Estimated by a model fitted to DFT

hexagonal Nb₅N₆(10-10)/tetragonal Ta₅Si₃(110) stack by ML-predicted r²SCAN+rVV10 → separation work 4.39 J m⁻²
Zn(0001) on RhSi(110) (FeSi structure) by ML-predicted r²SCAN+rVV10 (remark: this method has passed no lab check, and failed one on pairs that react) → ideal work of separation (W_sep) 1.92 J m⁻²